Neural-network predictions (not simulated directly)

* Ca$_2$ZrSnSi$_2$O$_{10}$ (P$\bar{1}$, triclinic): ML-HSE06 (remark: without LO-TO splitting) top optical phonon 987 cm⁻¹
* Si$_{0.2}$Sb$_{0.33}$Te$_{0.38}$S$_{0.09}$ glass: ML-r2SCAN+rVV10 (remark: a learned potential made the glass) density 4.89 g/cm³
* Si$_{0.78}$Sr$_{0.22}$O$_{1.78}$ glass: an ML model of a learned potential density 2.74 g/cm³
* Sc$_3$C$_2$O (C2, monoclinic): ML-r2SCAN resistivity at 300 K 47 μΩ cm